compound & method & remark & density [g/cm³] \\
\hline
amorphous Al-Te-O (cation ratio Al:Te = 77:23) & ML-r2SCAN+rVV10 & a learned potential made the glass & 4.0 \\
amorphous Hf66Fe34 oxide & ML-r2SCAN+rVV10 & a learned potential made the glass & 8.4 \\
amorphous Se-Ge-Sb (11 at.% Ge and 9 at.% Sb, balance Se) & ML-r2SCAN+rVV10 & a learned potential made the glass & 4.4 \\
amorphous Al24.5Ca18Ba7.5O24.9N24.9 & ML-r2SCAN+rVV10 & a learned potential made the glass & 3.5 \\